## ZnSTe (87.5% Te)/AlAsSb (56.25% Sb) interface on In$_{0.0625}$Al$_{0.9375}$Sb(001)
ML-HSE06+SOC results
remark: this method failed a lab check
electron barrier from the first layer into the second: -0.16 eV

## BaHgP2O7 (P-1), (102) surface, from the bulk band edges
ML-DFT-HSE06 results
ionization potential: 7.66 eV

## KN$_6$ (10-12) (No. 194)
ML-DFT-r2SCAN results
surface energy: 0.13 J/m2

## ZnSe/Hg0.375Mg0.625S on ZnSe(110)
ML-HSE06+SOC results
remark: this method failed a lab check
electron barrier from the first layer into the second: -0.58 eV